Surrogate-model predictions for materials that may not exist (not first-principles results)

Fr2 S4 Zn3 (Ibam, orthorhombic) by ML-r2SCAN → stiffness coefficient c33 59 GPa
tribarium dinitride (R-3m, rhombohedral) by ML-r²SCAN+rVV10 → stiffness coefficient c33 43 GPa
ordered Hf1.5Ti1.5Al2ZnPdRh2 (Amm2, orthorhombic) by ML-r2SCAN → stiffness coefficient c33 244 GPa
SrAl2PdO6 (C2/c) by ML-r2SCAN → stiffness coefficient c33 242 GPa
Bi1 Ni4 Pd2 (C2/m, monoclinic) by ML-r2SCAN → stiffness coefficient c33 214 GPa
O4 Pb1 Sr3 (Cmcm, orthorhombic) by ML-r2SCAN → stiffness coefficient c33 143 GPa
Fe1 Hf4 Sn3 (P4/mmm, tetragonal) by ML-r2SCAN → stiffness coefficient c33 185 GPa
N8 Sc3 Ti1 Zr3 (R-3m, rhombohedral) by ML-r2SCAN → stiffness coefficient c33 416 GPa
As2 Be1 Sc2 (P4/mbm, tetragonal) by ML-r2SCAN → stiffness coefficient c33 177 GPa
Br1 O2 V2 (C2/m, monoclinic) by ML-r2SCAN → stiffness coefficient c33 136 GPa
Ag3 Ge1 Mg3 Sb2 (P-62m, hexagonal) by ML-r2SCAN → stiffness coefficient c33 90 GPa
Ag1 Fe1 Mn1 (P63/mmc, hexagonal) by ML-r2SCAN → stiffness coefficient c33 181 GPa
Ba2LaYSi3Te5S7 (P21/c) by ML-r²SCAN+rVV10 → stiffness coefficient c33 64 GPa
C36 Ni1 Si35 (I4mm, tetragonal) by ML-r2SCAN → stiffness coefficient c33 494 GPa
Mn4 O8 Zn1 (R-3m, rhombohedral) by ML-r²SCAN+U → stiffness coefficient c33 129 GPa
Ra2V2O7 (P21/c) by ML-r2SCAN → stiffness coefficient c33 91 GPa
As1 Cu1 O6 Rh1 (P-31c, trigonal) by ML-r2SCAN → stiffness coefficient c33 159 GPa
O8 Tm1 V2 Y1 (P1, triclinic) by ML-r²SCAN+U and HSE06 → stiffness coefficient c33 242 GPa
Ag3 Ca4 Nb3 Se6 Te6 (P312, trigonal) by ML-r2SCAN → stiffness coefficient c33 51 GPa
Ir1 Sr1 Tl1 (Pnma, orthorhombic) by ML-r2SCAN → stiffness coefficient c33 101 GPa
C9H8CuN2O6 (Cc, monoclinic) by ML-r²SCAN+rVV10 → stiffness coefficient c33 42 GPa
C16H14Cl2Ag2N2O2 (P21/c) by ML-r²SCAN+rVV10 → stiffness coefficient c33 28 GPa
F8 La1 Mn1 Y1 (C2/c, monoclinic) by ML-r2SCAN → stiffness coefficient c33 122 GPa
Ag1 In1 S1 Se1 (Cc, monoclinic) by ML-r2SCAN → stiffness coefficient c33 70 GPa